Machine-learning estimates, not calculations

At the ML-estimated HSE level, Zr migration by the vacancy mechanism in ZnSe [F-43m] (zinc-blende, on Zn's site, paired with a vacancy of Zn, charge 0) shows a migration barrier of 1.64 eV. According to ML-estimated r²SCAN, migration of the I interstitial in germanium(IV) oxide (GeO₂) [P4₂/mnm] (rutile, singly negative) has a migration barrier of 1.05 eV. At the surrogate r²SCAN level, the Au–vacancy pair moving on the Si sublattice in carborundum (SiC) [P6₃mc] (4H, singly positive) shows a migration barrier of 4.5 eV. At the estimated r²SCAN level, migration of the Zr interstitial in calcium difluoride (CaF₂) [Fm-3m] (fluorite-type, net charge +4) shows a migration barrier of 2.98 eV. According to estimated HSE, Fe migration by the interstitial mechanism in ZrO2 [P42/nmc] (tetragonal, charge +2) has a migration barrier of 2.26 eV. At the estimated r²SCAN level, migration of the As interstitial in zinc telluride (ZnTe) [F-43m] (zinc-blende, triply positive) shows a migration barrier of 1.07 eV. According to ML-predicted r²SCAN, migration of the Cu interstitial in disilicon dinitride oxide (Si₂N₂O) [Cmc2₁] (orthorhombic, singly negative) has a migration barrier of 0.42 eV. According to ML-r²SCAN, migration of the Ta interstitial in zirconium(IV) silicate (ZrSiO₄) [I4₁/amd] (zircon-type, doubly positive) has a migration barrier of 0.5 eV. According to ML-predicted HSE, migration of the Mo interstitial in titanium(IV) oxide (TiO₂) [I4₁/amd] (anatase, triply positive) has a migration barrier of 1.67 eV. According to ML-predicted r²SCAN, migration of the Si interstitial in aluminium arsenide (AlAs) [F-43m] (zinc-blende, net charge 0) has a migration barrier of 0.98 eV. According to estimated r²SCAN, migration of the Ga interstitial in yttrium aluminium garnet (Y₃Al₅O₁₂) [Ia-3d] (garnet, triply positive) has a migration barrier of 0.86 eV. According to estimated r²SCAN, the I–vacancy pair moving on the O sublattice in hafnium(IV) oxide (HfO₂) [Pca2₁] (polar orthorhombic, singly positive) has a migration barrier of 2.9 eV.